{"formula": "Pd3 Sb2 Y3", "sg": "Imm2", "case": "(130) slab", "xc": "ML-r2SCAN", "adsorption energy of N by r2SCAN [eV]": -0.66}
{"formula": "Ta2FeB2", "sg": "P4/mbm", "case": "(201) surface", "xc": "ML-r2SCAN", "adsorption energy of N by r2SCAN [eV]": -1.93}
{"formula": "Ni2IrGe", "sg": "P4/mmm", "case": "(102) surface", "xc": "ML-RPBE", "adsorption energy of N by RPBE [eV]": 0.11}
{"formula": "MoC", "sg": "P-6m2", "case": "(0001) surface", "xc": "an ML model of the study of adsorption in HSE06 (starting from r2SCAN's structures)", "adsorption energy of H by HSE06 [eV]": -1.19}